Surrogate-model predictions

1. Gd$_2$BiO$_2$(103) grown on WSi$_2$(001): ML-estimated r2SCAN+rVV10 ideal work of separation (W$_{sep}$) 1.72 J/m²
2. NbP(101) grown on CuInO$_2$(01$\bar{1}$2): ML-estimated r2SCAN+rVV10 (remark: this method failed a lab check: work of separation) ideal work of separation (W$_{sep}$) 2.38 J/m²
3. NbRu(101) grown on Ca$_3$WO$_6$(001): ML-estimated r2SCAN+rVV10 (remark: this method failed a lab check: work of separation) ideal work of separation (W$_{sep}$) 2.09 J/m²
4. Ta$_5$B$_6$(010) grown on YNiSb(100): ML-estimated r2SCAN+rVV10 (remark: this method failed a lab check: work of separation) ideal work of separation (W$_{sep}$) 3.06 J/m²
5. NdMg$_2$(110) grown on SiSe$_2$(010): ML-estimated r2SCAN+rVV10 (remark: this method failed a lab check: work of separation) ideal work of separation (W$_{sep}$) 1.44 J/m²
6. Ti$_2$O$_3$(01$\bar{1}$2) grown on SrHg(111): ML-estimated r2SCAN+rVV10 ideal work of separation (W$_{sep}$) 1.12 J/m²
7. Ti$_5$Si$_3$(10$\bar{1}$0) grown on PdCoO$_2$(0001): ML-estimated r2SCAN+rVV10 ideal work of separation (W$_{sep}$) 5.77 J/m²
8. TaSb$_2$(10$\bar{1}$) grown on Ti$_3$Al(10$\bar{1}$0): ML-estimated r2SCAN+rVV10 ideal work of separation (W$_{sep}$) 2.84 J/m²
9. ZrTe$_3$(001) grown on NbP(101): ML-estimated r2SCAN+rVV10 ideal work of separation (W$_{sep}$) 1.41 J/m²
10. CuAu(001) grown on RbTmS$_2$(10$\bar{1}$4): ML-estimated r2SCAN+rVV10 (remark: this method failed a lab check: work of separation) ideal work of separation (W$_{sep}$) 1.41 J/m²
11. MoB(001) grown on BaTe$_2$(101): ML-estimated r2SCAN+rVV10 (remark: this method failed a lab check: work of separation) ideal work of separation (W$_{sep}$) 1.53 J/m²
12. PdGe(111) grown on Ta$_4$AlC$_3$(0001): ML-estimated r2SCAN+rVV10 ideal work of separation (W$_{sep}$) 3.86 J/m²
13. IrO$_2$(100) grown on MgPd(111): ML-estimated r2SCAN+rVV10 ideal work of separation (W$_{sep}$) 2.61 J/m²
14. rhombohedral MoS$_2$(0001) grown on ScF$_3$(110): ML-estimated r2SCAN+rVV10 ideal work of separation (W$_{sep}$) 0.17 J/m²
15. Sm(0001) grown on Ta$_2$AlC(0001): ML-estimated r2SCAN+rVV10 ideal work of separation (W$_{sep}$) 3.56 J/m²
16. CuAu(101) on Si3N4(0001) (α-silicon nitride structure): ML-estimated r2SCAN+rVV10 (remark: this method failed its lab check) separation work 1.17 J/m²
17. TiB(001) grown on ZrSi$_2$(021): ML-estimated r2SCAN+rVV10 ideal work of separation (W$_{sep}$) 3.34 J/m²
18. P63mc AlN(10-10) on R-3 MnTiO3(10-14): ML-estimated r2SCAN+rVV10 ideal work of separation (W$_{sep}$) 2.05 J/m²
19. I4/mmm HfH2(101) on Pmc21 AlGaN2(100) [wurtzite (11-20)]: ML-estimated r2SCAN+rVV10 (remark: this method failed a lab check: work of separation) ideal work of separation (W$_{sep}$) 1.97 J/m²
20. Cu$_2$SnTe$_3$(010) grown on V$_2$AlC(10$\bar{1}$0): ML-estimated r2SCAN+rVV10 ideal work of separation (W$_{sep}$) 1.1 J/m²
21. Ni$_3$Se$_2$(10$\bar{1}$1) grown on CrO$_2$(110): ML-estimated r2SCAN+rVV10 ideal work of separation (W$_{sep}$) 1 J/m²
22. P-1 Nb2Se9(001) on Fdd2 Sr3As4(110): ML-estimated r2SCAN+rVV10 ideal work of separation (W$_{sep}$) 0.69 J/m²
23. TiSi$_2$(111) (Fddd) grown on YGe(111): ML-estimated r2SCAN+rVV10 ideal work of separation (W$_{sep}$) 2.03 J/m²
24. Pnma IrSi(011) on Pm-3m TmAu(100): ML-estimated r2SCAN+rVV10 ideal work of separation (W$_{sep}$) 3.66 J/m²